# Values estimated by a neural network for materials that may not exist

Calculations on La3ZrC2N2 [P1] with ML-r2SCAN+rVV10 yield a perceptual lightness L* of 63.8.
With ML-DFT (r2SCAN), we obtain for tetragonal Al2Mn2Fe2GeSi [P-4m2] a perceptual lightness L* of 76.9.
Calculations on orthorhombic Y3In5 [Cmcm] with ML-DFT (r2SCAN) yield a perceptual lightness L* of 78.2.
Calculations on orthorhombic ThFe2SnC [Cmm2] with ML-DFT (r2SCAN) yield a perceptual lightness L* of 75.3.
With ML-DFT (r2SCAN), we obtain for trigonal Sr6Si2Au [P-31m] a perceptual lightness L* of 71.8.
With ML-r2SCAN+rVV10, we obtain for monoclinic Ga6SeTe5 [C2/m] a perceptual lightness L* of 73.9.
Calculations on Ba8RhPdAu2 [P2/m] with ML-DFT (r2SCAN) yield a perceptual lightness L* of 75.8.
With ML-DFT (r2SCAN), we obtain for V13Pd3 [Amm2] a perceptual lightness L* of 81.7.